Estimates from a network trained on simulations for materials that may not exist (not first-principles results):

Compound	Symmetry	Theory	Remark	Estimated electronic band gap [eV]
orthorhombic NaCa5CdInO8	Fmm2	ML-hybrid DFT (HSE06)	-	3.84
monoclinic TlNbO2F2	Pc	ML-hybrid DFT (HSE06)	-	4.07
rhombohedral CdPt2N3F	R-3m	ML-hybrid DFT (HSE06)	-	1.65
monoclinic La5Mo2O12	C2	ML-hybrid DFT (HSE06)	-	1.64
triclinic Na2CuTaS4	P1	ML-DD-RSH-CAM with spin-orbit coupling	-	4.14
rhombohedral RhCrBr2F	R3m	ML-hybrid DFT (HSE06)	-	1.27
Sb8P16H18I3Br2Cl	P1	ML-hybrid DFT (HSE06)	-	2.22
orthorhombic AcBiSc14Te14	Cmcm	ML-GW (G₀W₀@HSE06)	-	0.21
orthorhombic PdInTeO6	Cmmm	ML-hybrid DFT (HSE06)	-	0.29
cubic Li3In3Sn5	P-43m	ML-hybrid DFT (HSE06)	-	0.16
monoclinic ordered SiTe1.5Se0.5	Cm	ML-GW (G₀W₀@r2SCAN)	-	2.02
Cs24Cr7SO28	P1	ML-hybrid DFT (HSE06)	-	2.02
Rb2NaGaAs2	Ibam	ML-hybrid DFT (HSE06)	-	1.58
monoclinic Na2PrNdTi4O12	C2/m	ML-hybrid DFT (HSE06)	4f levels left out	3.77
Cs3BiGe4	Pmmn	ML-DD-r2SCANH with spin-orbit coupling	-	1.42
AuRhF5	C2/c	ML-HSEsol	-	1.54